ML-HSE06 + SOC gives the junction between InPSb (18.75% Sb) and AlAsSb (75% Sb) on In0.875Al0.125P(001) (remark: this method failed a lab check) a valence-band edge of InP0.8125Sb0.1875 above that of AlAs0.25Sb0.75 of -0.22 eV. ML-r2SCAN gives Fe2PtIn3 (Pmmm, No. 47) a predicted band gap of 0.00 eV.